Crystal  Symmetry  Method  Averaged LO-phonon energy ELO [meV]
Ti₂Hg₄GePb₂F₁₈  P1̄, triclinic  ML-DFT-r2SCAN  31.9
Zn₂NiN₆  P1, triclinic  ML-DFT-r2SCAN  38.8
Rb₃BP₂  C2/c, monoclinic  ML-r2SCAN+rVV10 and r2SCAN  22.1
Ba3ScInSb4  Pmn21  ML-r2SCAN+rVV10 and r2SCAN  15.9
La₂ZnSe₄  Fd3̄m, cubic  ML-r2SCAN+rVV10 and r2SCAN  24.2
Ba₃Li₃AsP₂S₉  P1̄, triclinic  ML-r2SCAN+rVV10 and r2SCAN  27.7
aluminium tetraoxycarbide  Cmc2₁, orthorhombic  ML-DFT-r2SCAN  92.7
Tb₅O₄(TeO₃)₂Cl₃  C2/m, monoclinic  ML-DFT-r2SCAN  41.7
AgIn₃As₂Te₂  P4̄m2, tetragonal  ML-r2SCAN+rVV10 and r2SCAN  22.9
La3ONSe2  C2/m  ML-DFT-r2SCAN  38.9
tricalcium tungstate  R3̄, rhombohedral  ML-DFT-r2SCAN  77.0
BaHfTe₃  Pm3̄m, cubic  ML-DFT-r2SCAN  18.8
KNaBe₂Si₄O₁₀F₂  C2/m, monoclinic  ML-DFT-r2SCAN  65.7
Y₆SeS₁₂  R3̄, rhombohedral  ML-DFT-r2SCAN  31.7
La₈DyY₇Sc₁₆O₄₈  C2/c, monoclinic  ML-DFT-r2SCAN  69.5
strontium titanium trioxide  Imma, orthorhombic  ML-DFT-r2SCAN  80.1
lithium iron dioxide  C2/m, monoclinic  ML-DFT-r2SCAN  76.6
LuAgTe₂  P4̄2₁m, tetragonal  ML-r2SCAN+rVV10 and r2SCAN  18.8
ZrTi2O6  Cm  ML-DFT-r2SCAN  79.7
NS₂  C2, monoclinic  ML-r2SCAN+rVV10 and r2SCAN  31.7
SrZn2P2  P63/mmc  ML-r2SCAN+rVV10 and r2SCAN  37.2
As₂S  Pn3̄m, cubic  ML-DFT-r2SCAN  32.0
DySb₅O₁₂  R3̄m, rhombohedral  ML-DFT-r2SCAN  44.7
Sr₄Sn₃O₁₀  Cmce, orthorhombic  ML-DFT-r2SCAN  51.0